Output of a DFT surrogate for known or invented materials (not simulated directly):

* Mg2MnTe4 (101) (Pnma, No. 62): ML-r²SCAN+rVV10 surface energy σ 0.44 J/m²
* BaTi(BO3)2 (R-3c), interstitial H, in the growth that favours it most: ML-r²SCAN with HSE06 band edges (remark: further charges may be stable) defect formation energy with E_F halfway between the VBM and CBM 0.26 eV
* Ta2Ni/InGaAs2(001) stack: ML-r²SCAN with HSE06 band edges (remark: this method failed a lab check) electron barrier height 0.02 eV
* SrSi/CdZnTe2(001) stack: ML-r²SCAN energy per unit interface area -1.12 J/m²
* BaSrGa2SnSe6 (P-1), at 300 K: ML-r²SCAN+rVV10 lattice thermal conductivity κ_pure of isotopically pure material 0.68 W/m·K
* Al39.6Ta3O38.5N18.9 glass: ML-r²SCAN+rVV10 (remark: a learned potential made the glass) formation energy per atom (E_form) -2.54 eV/atom
* HfGe2 (hafnium digermanide) (Immm, No. 71), (110) face: ML-RPBE RPBE adsorption energy of H -0.01 eV
* In2GeTe4 (Cmc2_1, No. 36), Ge–In antisite pair, charge: 0: ML-r²SCAN+rVV10 energy cost of swapping two nearby atoms 0.36 eV
* GaGeTe3 (R-3), temperature: 300: ML-r²SCAN+rVV10 isotope-pure κ_ph at room temperature, averaged over directions (BTE, r2SCAN) 1.25 W/m·K
* Au2Pd2In (P4/mbm, No. 127): ML-r²SCAN resistivity ρ at 300 K 9.9 μΩ cm
* TiMn2Rh3 (Cmmm, No. 65): ML-r²SCAN plasma energy 3.27 eV
* SiOSe (I212121): ML-HSE06 optical dielectric constant 3.74